Calculated results with some random noise added

{"formula": "Si", "case": "pair made of substitutional In and substitutional Sn", "xc": "approximate DFT-HSE06", "binding energy E_b (energy released on pairing) for In_Si^{0} + Sn_Si^{0} ⇌ (In_Si-Sn_Si)^{0} [eV]": 0.11}
{"formula": "β-Ga2O3", "sg": "C2/m", "case": "pair made of an In atom occupying a Ga lattice site and the Ga self-interstitial", "xc": "approximate DFT-HSE06", "binding energy E_b (energy released on pairing) for In_Ga^{0} + Ga_i^{+} ⇌ (In_Ga-Ga_i)^{+} [eV]": 0.32}